Predictions of a model fitted to DFT (not first-principles results).

According to ML-r²SCAN+rVV10 with HSE06 band edges, Fm-3m Pd(100) on P42/mnm SnO2(110) (remark: this method failed a lab check) has an electron barrier of 0.09 eV.